Estimates for ideal, clean interfaces

Compound	Theory	Remark	Result
SiO₂(100) [P4₁2₁2]/NaBr(110) stack	ML-estimated r2SCAN+rVV10	-	work of separation (WoS) 1.36 J/m^2
Ni₃P(100)/Rb₂ZnCl₄(010) stack	ML-estimated r2SCAN+rVV10	this method failed a lab check: work of separation	work of separation (WoS) 0.55 J/m^2
BaTe₂(112)/ScAlN₂(110) [wurtzite (10-10)] stack	ML-estimated r2SCAN+rVV10	-	work of separation (WoS) 1.11 J/m^2
I4/mmm VNi3(101) on I4/mmm In(101)	ML-estimated r2SCAN+rVV10	-	work of separation (WoS) 3.35 J/m^2
Pnma PdSi(101) on Ibam SiSe2(010)	ML-estimated r2SCAN+rVV10	this method failed a lab check: work of separation	work of separation (WoS) 0.56 J/m^2
interface between Cu(111) and Na₂O(110) (antifluorite structure)	ML-estimated r2SCAN+rVV10	this method failed a lab check: a work of adhesion's change between two substrates	interfacial cleavage energy 1.1 J/m^2
Ti₅Se₄(110)/GeS(100) stack	ML-estimated r2SCAN+rVV10	this method failed a lab check: work of separation	work of separation (WoS) 0.63 J/m^2
Pd₃Sn(100)/CoAl(110) stack	ML-estimated r2SCAN+rVV10	-	work of separation (WoS) 3.9 J/m^2
Zr₃Te(100)/NbC(100) stack	ML-estimated r2SCAN+rVV10	-	work of separation (WoS) 2.27 J/m^2
Cu₂GeSe₃(010)/GdScO₃(100) stack	ML-estimated r2SCAN+rVV10	-	work of separation (WoS) 1.14 J/m^2
P21212 Pd7Se4(100) on Fm-3m ThN(100)	ML-estimated r2SCAN+rVV10	-	work of separation (WoS) 2.86 J/m^2
Pnnm FeAs2(010) on P-31m BaSb2O6(10-11)	ML-estimated r2SCAN+rVV10	-	work of separation (WoS) 0.99 J/m^2
P213 RhSi(100) on P6/mmm VB2(10-12)	ML-estimated r2SCAN+rVV10	-	work of separation (WoS) 3.3 J/m^2
interface between AgMg(110) and ZrSi₂(001) (C49 structure)	ML-estimated r2SCAN+rVV10	this method has passed no lab check, and failed one on pairs that react	interfacial cleavage energy 1.85 J/m^2
P42/mnm RuO2(110) on P63mc ZnO(0001)A	ML-estimated r2SCAN+rVV10	this method failed a lab check: work of separation	work of separation (WoS) 1.85 J/m^2
Hf(0001)/hexagonal GaN(0001)A stack	ML-estimated r2SCAN+rVV10	this method failed a lab check: work of separation	work of separation (WoS) 4.71 J/m^2